Estimates for ideal, clean interfaces

We ran ML-estimated r²SCAN+rVV10 on yttrium dodecaboride (100)/BiGaO3(001) (remark: this method failed a lab check: work of separation) and found that its ideal work of separation (W_sep) is 1.75 J m-2.
We ran ML-estimated r²SCAN+rVV10 on rhombohedral indium monoselenide (0001)/indium monosulfide (101) and found that its ideal work of separation (W_sep) is 0.27 J m-2.